Estimated by a model fitted to DFT

estimated r²SCAN+rVV10 run on P4/mmm MnPd(001) on Cmcm CrB(111) finished: separation work = 3.95 J m⁻²
estimated r²SCAN+rVV10 run on CaZn₂As₂ (0001) (P-3m1)/Ba₂ZrS₄ (001) (I4/mmm) finished: separation work = 0.72 J m⁻²
estimated r²SCAN+rVV10 run on TiAl (001) (P4/mmm)/Ir₃Si₄ (100) (Pnma) finished: separation work = 4.45 J m⁻²
estimated r²SCAN+rVV10 run on Sn (110) (I4₁/amd)/InAs (110) (F-43m) (remark: this method failed a lab check: work of separation) finished: separation work = 0.92 J m⁻²
estimated r²SCAN+rVV10 run on InP (110) (F-43m)/Cu₃TaSe₄ (110) (P-43m) finished: separation work = 0.82 J m⁻²
estimated r²SCAN+rVV10 run on Pmc21 ScAlN2(110) [wurtzite (10-10)] on P-4m2 AlInAs2(112) [zincblende (110)] finished: separation work = 1.39 J m⁻²
estimated r²SCAN+rVV10 run on I4/mmm In(001) on F-43m InAs(100) (remark: this method failed a lab check: work of separation) finished: separation work = 1.02 J m⁻²
estimated r²SCAN+rVV10 run on BP (110) (F-43m)/Ca₃WO₆ (010) (P2₁/c) finished: separation work = 1.64 J m⁻²
estimated r²SCAN+rVV10 run on Pnma SrZrO3(010) on Pm-3m Mg3NF3(100) finished: separation work = 2.56 J m⁻²
estimated r²SCAN+rVV10 run on Pm-3m TiRu(110) on P-62m Pt2Ge(10-11) finished: separation work = 4.21 J m⁻²
estimated r²SCAN+rVV10 run on Bi (01-12) (R-3m)/Ni₃C (01-12) (R-3c) finished: separation work = 2.49 J m⁻²
estimated r²SCAN+rVV10 run on Fm-3m Ir(110) on P4/mmm FePt(101) finished: separation work = 4.12 J m⁻²
estimated r²SCAN+rVV10 run on FeF₂ (101) (P4₂/mnm)/GeSe (100) (Pnma) finished: separation work = 0.44 J m⁻²
estimated r²SCAN+rVV10 run on FeCo (110) (Pm-3m)/BaAgSb (11-20) (P6₃/mmc) (remark: this method failed a lab check: work of separation) finished: separation work = 1.87 J m⁻²
estimated r²SCAN+rVV10 run on Ti₂InN (10-10) (P6₃/mmc)/HfH₂ (112) (I4/mmm) finished: separation work = 1.23 J m⁻²
estimated r²SCAN+rVV10 run on Ca₂GeO₄ (100) (Pnma)/KErTe₂ (10-11) (R-3m) finished: separation work = 0.76 J m⁻²
estimated r²SCAN+rVV10 run on K₃AuO (110) (Pm-3m)/In₄Te₃ (010) (Pnnm) finished: separation work = 0.67 J m⁻²
estimated r²SCAN+rVV10 run on Fm-3m HfB12(110) on Pm-3m SrMg(100) finished: separation work = 3.1 J m⁻²
estimated r²SCAN+rVV10 run on SrPd₅ (0001) (P6/mmm)/InSb (100) (F-43m) (remark: this method failed a lab check: work of separation) finished: separation work = 2.69 J m⁻²
estimated r²SCAN+rVV10 run on FeAs₂ (010) (Pnnm)/SnO₂ (100) (P4₂/mnm) finished: separation work = 1.11 J m⁻²
estimated r²SCAN+rVV10 run on MnIr (101) (P4/mmm)/Cu (110) (Fm-3m) finished: separation work = 3.31 J m⁻²
estimated r²SCAN+rVV10 run on ErMg (110) (Pm-3m)/LaCuO₃ (10-14) (R-3c) finished: separation work = 6.49 J m⁻²
estimated r²SCAN+rVV10 run on NbN (10-10) (P-6m2)/ZnAl₂O₄ (100) (Fd-3m) (remark: this method failed a lab check: work of separation) finished: separation work = 1.49 J m⁻²
estimated r²SCAN+rVV10 run on OsP₂ (101) (Pnnm)/LaYO₃ (001) (Pnma) finished: separation work = 1.73 J m⁻²
estimated r²SCAN+rVV10 run on CaH₂ (001) (Pnma)/InN (10-10) (P6₃mc) finished: separation work = 1.92 J m⁻²
estimated r²SCAN+rVV10 run on MoO₃ (100) (Pnma)/GaP (100) (F-43m) finished: separation work = 0.85 J m⁻²
estimated r²SCAN+rVV10 run on NiMnSb (100) (F-43m)/HoTe (100) (Fm-3m) finished: separation work = 2.14 J m⁻²
estimated r²SCAN+rVV10 run on YSi₂ (11-20) (P6/mmm)/Hf₅Ge₃ (0001) (P6₃/mcm) finished: separation work = 2.9 J m⁻²
estimated r²SCAN+rVV10 run on TiTe₂ (0001) (P-3m1)/OsSb₂ (010) (Pnnm) (remark: this method failed a lab check: work of separation) finished: separation work = 0.38 J m⁻²
estimated r²SCAN+rVV10 run on Fm-3m Rb2Se(111) on P-3m1 Ge2Sb2Te5(0001) finished: separation work = 0.2 J m⁻²
estimated r²SCAN+rVV10 run on BaS (100) (Fm-3m)/Te₂SO₇ (010) (Pmn2₁) finished: separation work = 0.21 J m⁻²
estimated r²SCAN+rVV10 run on P63/mmc Mg(10-10) on Pm-3m TaIr3(111) finished: separation work = 3.09 J m⁻²